a-N46La31H23 (density 2.355 g/cm³) / ML-DFT-r2SCAN (remark: a learned potential made the glass) / static dielectric constant 20
a-Te46P27Ge15Sb12 / ML-DFT-r2SCAN (remark: a learned potential made the glass) / static dielectric constant 30
amorphous Zn19Ge18Te63 / ML-DFT-r2SCAN (remark: a learned potential made the glass) / static dielectric constant 22
a-SnO2-ZnO-In2O3-Ga2O3 (30.8 mol% ZnO, 13.6 mol% In2O3 and 4.7 mol% Ga2O3, balance SnO2) / ML-DFT-r2SCAN (remark: a learned potential made the glass) / static dielectric constant 15
amorphous Hf71Si19Sr10 oxide / ML-DFT-r2SCAN (remark: a learned potential made the glass) / static dielectric constant 15
amorphous Ag59B21Si20 oxide / ML-DFT-r2SCAN (remark: a learned potential made the glass) / static dielectric constant 11
a-Mg54N46 (density 2.637 g/cm³) / ML-DFT-r2SCAN (remark: a learned potential made the glass) / static dielectric constant 12
a-SiO2-B2O3-TiO2-P2O5 (22.4 mol% TiO2, 12.4 mol% B2O3 and 5.3 mol% P2O5, balance SiO2) / ML-DFT-r2SCAN (remark: a learned potential made the glass) / static dielectric constant 5.2
amorphous Ge62S25Ga13 / ML-DFT-r2SCAN (remark: a learned potential made the glass) / static dielectric constant 20
a-Te73Ge24S3 / ML-DFT-r2SCAN (remark: a learned potential made the glass) / static dielectric constant 27
amorphous Mo82Zn18 oxide / ML-DFT-r2SCAN (remark: a learned potential made the glass) / static dielectric constant 12
a-Y0.76Al0.24O1.5 / ML-DFT-r2SCAN (remark: a learned potential made the glass) / static dielectric constant 16
a-Al2O3-GeO2-SiO2-B2O3 (31.9 mol% Al2O3, 22.7 mol% SiO2 and 9.9 mol% B2O3, balance GeO2) / ML-DFT-r2SCAN (remark: a learned potential made the glass) / static dielectric constant 6.5
a-C58Ta25N10Si7 (density 2.937 g/cm³) / ML-DFT-r2SCAN (remark: a learned potential made the glass) / static dielectric constant 16
a-As48Se23Ge18Sb11 / ML-DFT-r2SCAN (remark: a learned potential made the glass) / static dielectric constant 18
amorphous La52Y48 oxynitride with 30% N / ML-DFT-r2SCAN (remark: a learned potential made the glass) / static dielectric constant 25
a-Mg0.45Ba0.36Hf0.19O0.72N0.31 / ML-DFT-r2SCAN (remark: a learned potential made the glass) / static dielectric constant 15
a-Al2O3-SiO2-GeO2 (21.1 mol% SiO2 and 16.3 mol% GeO2, balance Al2O3) / ML-DFT-r2SCAN (remark: a learned potential made the glass) / static dielectric constant 8
a-Si0.56La0.28Al0.16O0.84N0.63 / ML-DFT-r2SCAN (remark: a learned potential made the glass) / static dielectric constant 13
a-B2O3-Y2O3-SiO2 (36.1 mol% SiO2 and 23.8 mol% Y2O3, balance B2O3) / ML-DFT-r2SCAN (remark: a learned potential made the glass) / static dielectric constant 8
amorphous boron magnesium oxynitride (Mg/(B+Mg) = 0.16, N/(N+O) = 0.8) / ML-DFT-r2SCAN (remark: a learned potential made the glass) / static dielectric constant 6.9
amorphous Bi60K37Y3 oxynitride with 31% N / ML-DFT-r2SCAN (remark: a learned potential made the glass) / static dielectric constant 18
amorphous In52Ga33Al15 oxide / ML-DFT-r2SCAN (remark: a learned potential made the glass) / static dielectric constant 14
amorphous Al61Hf39 oxynitride with 39% N / ML-DFT-r2SCAN (remark: a learned potential made the glass) / static dielectric constant 15
amorphous Si49La45Zn6 oxide / ML-DFT-r2SCAN (remark: a learned potential made the glass) / static dielectric constant 14
amorphous Ge10S74Te16 / ML-DFT-r2SCAN (remark: a learned potential made the glass) / static dielectric constant 8
amorphous Hf39Cr26Zr20La15 oxide / ML-DFT-r2SCAN (remark: a learned potential made the glass) / static dielectric constant 19
a-As43Y43Te14 / ML-DFT-r2SCAN (remark: a learned potential made the glass) / static dielectric constant 20
amorphous TeO2/La2O3-doped GeO2 (20.6 mol% TeO2 and 3.1 mol% La2O3) / ML-DFT-r2SCAN (remark: a learned potential made the glass) / static dielectric constant 9
amorphous Al71Nb17Si12 oxide / ML-DFT-r2SCAN (remark: a learned potential made the glass) / static dielectric constant 10
a-SiO2-In2O3-WO3 (26.6 mol% In2O3 and 19 mol% WO3, balance SiO2) / ML-DFT-r2SCAN (remark: a learned potential made the glass) / static dielectric constant 9
amorphous H29N26Si20Ni25 at 1.552 g/cm³ / ML-DFT-r2SCAN (remark: a learned potential made the glass) / static dielectric constant 7.2